Formula; Space group; Theory; Electronic contribution to the dielectric constant
KMnF3; C2/m; ML-HSE06; 2.11